Wherever a method is named below, the value is a machine-learned estimate of what it would give, not a calculation or measurement. Some random noise has been added.

The ML-HSE06 complex binding energy (neutral pair from neutral constituents, isolated defects minus complex) for interstitial Cr next to interstitial Fe in wurtzite BeO (P63mc) is about 0.30 eV.
ML-HSE06 puts the pairing energy for neutral pair from neutral constituents (energy released on pairing) for Zn_i–Cr_C in diamond (carbon) at about 7.0 eV.
Next is the Ru-Ti pair (Ru_i–Ti_i) in sinoite (disilicon dinitride oxide), where ML-HSE06 puts the association energy (energy released on pairing) for neutral pair from neutral constituents at 2.62 eV.
According to ML-HSE06, the pairing energy for neutral pair from neutral constituents (positive means attraction) for Bi on Ge's site next to interstitial Ti in rutile GeO2 (P42/mnm) equals about 1.37 eV.
The ML-HSE06 binding energy (positive if they attract) (between neutral defects) for a missing O atom adjacent to W at the Ce position in ceria (cerium(IV) oxide) (Fm-3m, no. 225) is 0.81 eV.
[ML-HSE06] The binding energy for neutral pair from neutral constituents (isolated defects minus complex) for F<sub>i</sub>–C<sub>i</sub> in zinc-blende ZnSe (F-43m) is 1.8 eV.
Within the ML-HSE06 approximation, the E_bind for neutral defects (energy released on pairing) for an As–vacancy defect pair (As_Be–V_Be) in wurtzite beryllium oxide takes the value 7.93 eV.
The pair binding energy (neutral pair from neutral constituents, positive means attraction) that ML-HSE06 assigns to interstitial Au next to interstitial Li in theta-Al2O3 (C2/m) is about 2.58 eV.
The ML-HSE06 data give the pair binding energy (neutral pair from neutral constituents, positive = bound) for the complex formed by an As-for-O substitution and the Mn interstitial (As_O–Mn_i) in m-HfO2 as 3.5 eV.
ML-HSE06 association energy for neutral defects (isolated defects minus complex) for the bismuth-antimony pair (Bi_S–Sb_S) in molybdenite (molybdenum disulfide) (P63/mmc): 0.00 eV.
For the binding energy (positive if they attract) (between neutral defects) of calcium at the lanthanum position next to a hydrogen interstitial defect in rhombohedral perovskite lanthanum aluminate, ML-HSE06 yields about 4.66 eV.
What does ML-HSE06 give for the binding energy (energy released when two neutral defects form a neutral pair) of an extra Ru atom on the monolayer immediately neighbouring Zr on the Mo sublattice in single-layer MoS2? 2.1 eV.
Our ML-HSE06 estimate of the E_b (energy released on pairing) for neutral defects for the Cu_i-Ru_Al associate in θ-aluminium oxide (C2/m) is about 1.18 eV.
We report the ML-HSE06 binding energy (positive if they attract) (between neutral defects) for P on Zn's site next to interstitial B in wurtzite ZnO (P63mc) as about 1.62 eV.
